Estimates, from a fitted model

For each compound: ML-estimated band gap E_g [electronvolts]; ML-estimated shear modulus [GPa]; ML-estimated formation energy [eV/atom]
K2NaTeS6 2.22 10 -0.72
Cs1.94Rb0.06O (R-3m) 1.64 6.2 -1.21
In1.8Ga0.2CuS3.5 1.56 25 -0.67
Ca2Ga3Ag3Ge3Te14 0.71 14 -0.46
K2Pb1.8Ba0.2O3 2.59 15 -1.48
Nd3MoRh3O11 1.27 67 -2.39
Na5MgSbTe5 1.58 10 -0.85
Ba3FeSe4Br 1.38 17 -1.82
In0.4Al0.6As 1.79 36 -0.47
Er2CuO4 (I4/mmm) 1.66 68 -3.04
K2NaC3S3N3 4.78 7.3 -0.43
In0.5Cr0.5TeF 1.05 17 -1.46
Rb2Ce(VO4)2 (P2_1/c) 2.12 21 -2.79
Cu3P0.82In0.18S4 2.11 32 -0.39
LaPSe 0.96 38 -1.70
Gd1.7La0.3O3 5.61 60 -3.79
CuFe0.22Mo0.78O2 1.40 50 -1.45
Fe2GeS3 0.35 55 -0.49
Ca2.85Ni0.15SiO (Imma) 0.97 42 -1.60
Li3La4Fe3Te8S4 0.49 23 -1.31
RbTlS2 2.23 12 -0.76
Zn0.83Cd0.17Te 2.11 21 -0.58
B0.12Bi2.88BrO4 2.84 21 -1.31
strontium hafnium selenide (SrHfSe3) 1.51 31 -1.83
Y0.3Al0.7N 4.10 90 -1.65
Lu0.9Pr0.1SbO4 (I4_1/amd) 4.18 65 -2.65
K2CeV2O8 (P2_1/c) 2.09 23 -2.78
Cu4(ZrSe5)3 0.99 22 -0.76
BaVO2(AsO4) 2.86 32 -2.35
Cs2AgIn0.96Al0.04Cl6 3.42 12 -1.69
Sn0.68Ca0.32Se 0.94 26 -0.98
CdO0.8F0.2 2.81 40 -1.43